crystal  symmetry  case  functional  remark  result
SrMn2In5  Immm, orthorhombic  neutral missing Sr atom (v_Sr), Sr-rich regime  ML-DFT-r2SCAN  -  formation energy 2.46 eV
(010)-oriented Ca2CdSe3 surface  Cc, monoclinic  -  ML-r2SCAN+rVV10  -  ionization energy 5.74 eV
Mn2PtSi  Pmn2_1, orthorhombic  neutral missing Pt atom (v_Pt), Pt-rich regime  ML-DFT-r2SCAN  -  formation energy 2.20 eV
Ta5Be2As  I4/mcm, tetragonal  -  ML-DFT-HSE06  -  estimated band gap 0.00 eV
(130)-oriented Pu8HfGa3N6 surface  Cmcm, orthorhombic  -  ML-RPBE  -  adsorption energy of O by RPBE -1.94 eV
Zr3InN  Pm-3m  (110) surface  ML-DFT-r2SCAN  -  work function 3.17 eV
Mg2Zn2In  Pbcm  -  ML-DFT-r2SCAN  -  plasma frequency 6.53 eV
melt-quenched amorphous Si0.92Sr0.08O1.235N0.457  -  -  ML-DFT-HSE06  a learned potential made the glass  estimated gap with tail states 4.52 eV
YHf2Sc3N6  P6_3/mmc, hexagonal  -  ML-DFT-r2SCAN  -  phonon-limited resistivity at 300 K 22.3 μΩ cm
CsPu4Ti4GeF24  P-1  -  ML-r2SCAN+U  -  hole mass 25.8 m_e
P6_3/mmc C (0001) grown on P-4m2 AlGaAs2 (112) [zincblende (110)]  -  -  ML-r2SCAN+rVV10  this method failed a lab check  work of separation 0.23 J/m²
Hf2ZrAlC  Cmcm, orthorhombic  -  ML-DFT-r2SCAN  -  plasma frequency 3.98 eV